ML estimates for real and hypothetical materials (not calculations):

formula & space group & system & method & remark & result \\
\hline
Y3Cu2AuZn3 & P-62m, hexagonal & - & ML-r²SCAN & - & bulk modulus 87 GPa \\
Ni3Cu5In16 & P422, tetragonal & (1 1 0) surface & ML-RPBE & - & adsorption energy of CO by RPBE -1.0 eV \\
Hf(HPO3)2 & P-3m1, trigonal & O_i & ML-HSE & further charges may be stable & transition level above valence band (+1/0) 1.2 eV \\
amorphous Al38Mg23Ag20Ga19 oxide & - & - & ML-r²SCAN & a learned potential made the glass & static dielectric constant 10 \\
Sr2MgH6 & P-3m1, trigonal & - & ML-r2SCAN+rVV10 & - & mean electron mass 0.5 electron masses \\
TiReSi & P-62m, hexagonal & (11-21) surface & ML-r²SCAN & - & surface energy 2.7 J/m² \\
cubic GaAs (110)/rhombohedral GeSb2Te4 (0001) interface & - & - & ML-r2SCAN+rVV10 & this method failed a lab check & work of separation 0.3 J/m² \\
In2TeS2 & I41md, tetragonal & - & ML-GW (G0W0@r2SCAN) & - & predicted band gap 3.0 eV \\
Ca5Mn2Cu3Sb3Pb2 & P21, monoclinic & - & ML-r²SCAN & without LO-TO splitting & top optical phonon 229 cm⁻¹ \\
junction between Ge0.4375Si0.5625 and Sn0.125Ge0.875, (001) orientation, at the in-plane lattice constant of ZnSe0.9375Te0.0625 & - & - & ML-HSE06+SOC & this method failed a lab check & electron barrier from the first layer into the second 0.2 eV \\
MoTc7As15S & P2, monoclinic & (0 1 0) surface & an ML model of the study of adsorption in HSE06+D4 (starting from r2SCAN's structures) & - & adsorption energy of H by HSE06+D4 -0.3 eV \\
junction between Ga0.125Al0.875As and ZnS0.5Se0.3125Te0.1875, (110) orientation, at the in-plane lattice constant of Ge & - & - & ML-HSE06+SOC & this method failed a lab check & hole barrier from the first layer into the second 0.4 eV \\